Surrogate-model predictions

1. W(100) [Im-3m] on tetragonal CuInTe2(001): ML-r2SCAN+rVV10 (remark: this method failed a lab check: work of separation) work of separation per unit area 2.5 J/m²
2. hexagonal Cd(10-10) on orthorhombic FeAl6(001): ML-r2SCAN+rVV10 work of separation per unit area 1.7 J/m²
3. P-3m1 SrZn2P2(0001) on R3c Ag3AsSe3(11-20): ML-r2SCAN+rVV10 work of separation per unit area 0.7 J/m²
4. monoclinic MoO2(010) on tetragonal BiOI(001): ML-r2SCAN+rVV10 (remark: this method failed a lab check: work of separation) work of separation per unit area 0.2 J/m²
5. trigonal HfS2(0001) on cubic Li2S(111): ML-r2SCAN+rVV10 work of separation per unit area 0.4 J/m²
6. rhombohedral Bi(01-12) on trigonal Co2AlSi2(0001): ML-r2SCAN+rVV10 work of separation per unit area 1.3 J/m²
7. cubic LiTl(100) on tetragonal TaTe4(100): ML-r2SCAN+rVV10 work of separation per unit area 1.2 J/m²
8. monoclinic MgWO4(110) on orthorhombic ZrO2(110): ML-r2SCAN+rVV10 work of separation per unit area 2.9 J/m²
9. film of Pt(001) on MnP-type NiSi(011): ML-r2SCAN+rVV10 (remark: this method has passed no lab check, and failed one on pairs that react) interface separation energy 4.4 J/m²
10. P63/m Nb3S4(11-20) on Pnnm CaBr2(100): ML-r2SCAN+rVV10 (remark: this method failed a lab check: work of separation) work of separation per unit area 0.6 J/m²
11. cubic Na(110) on cubic Ir3Ge7(100): ML-r2SCAN+rVV10 work of separation per unit area 1.4 J/m²
12. cubic NdCd(100) on rhombohedral NaInSe2(01-12): ML-r2SCAN+rVV10 (remark: this method failed a lab check: work of separation) work of separation per unit area 2.1 J/m²
13. tetragonal Ti2N(110) on hexagonal YSF(0001): ML-r2SCAN+rVV10 (remark: this method failed a lab check: work of separation) work of separation per unit area 1.6 J/m²
14. monoclinic ZnSiO3(100) on rhombohedral MoS2(0001): ML-r2SCAN+rVV10 work of separation per unit area 0.5 J/m²
15. Pm-3m PdCu3(100) on P42/nmc ZrO2(101): ML-r2SCAN+rVV10 (remark: this method failed a lab check: work of separation) work of separation per unit area 1.2 J/m²
16. orthorhombic RuSb2(010) on monoclinic HfS3(001): ML-r2SCAN+rVV10 work of separation per unit area 0.3 J/m²